Ag2AuAlPo4 [No. 121] | ML-DFT (r2SCAN) | reflectivity for light of wavelength 550 nm 22 %